formula & symmetry & theory & reflectance below the gap \\
\hline
Ca₃Mg₃S₂O₄ & P4̄2₁c, tetragonal & ML-HSE06 & 0.10 \\
Hf3SO8 & I-42m & ML-r²SCAN & 0.13 \\
K₂Cu₂P₂Se₆ & C2/m, monoclinic & ML-r2SCAN and r2SCAN+rVV10 & 0.18 \\
Hg₄PbF₆ & R3̄c, rhombohedral & ML-HSE06 & 0.10 \\
BaCo(AsO₄)₂ & P1̄, triclinic & ML-r2SCAN+U and HSE06 & 0.11 \\
RbNi2GaO6 & C2/m & ML-r2SCAN+U and HSE06 & 0.12 \\
ZnSeO4 & P2/c & ML-HSE06 & 0.11 \\
NaNd2IrO6 & P21/c & ML-r2SCAN and HSE06 & 0.14 \\
Na₂LiCoH₆ & R3̄m, rhombohedral & ML-r²SCAN & 0.08 \\
SrBi₂Ta₂S₉ & I4/mmm, tetragonal & ML-HSE06 & 0.29 \\
CrMgF₆ & P1̄, triclinic & ML-r2SCAN+U and HSE06 & 0.045 \\
Sr2Ni7F18 & P-1 & ML-HSE06 & 0.046 \\